# Values estimated by a neural network

ML-PBEsol + SOC run on MgRhIrGe (F4̄3m) finished: room-temperature resistivity = 13.9 μΩ-cm
ML-r2SCAN meta-GGA run on (001)-oriented B₃O₄F surface (C2/m) finished: ionisation energy = 9.04 eV
ML-r²SCAN with HSE06 band edges run on Zr3Au on Si(001) (remark: this method failed a lab check) finished: n-type barrier height = 0.23 eV
ML-r2SCAN meta-GGA run on amorphous Ge87Y13 oxide (remark: a learned potential made the glass) finished: predicted bandgap energy with band tails included = 3.65 eV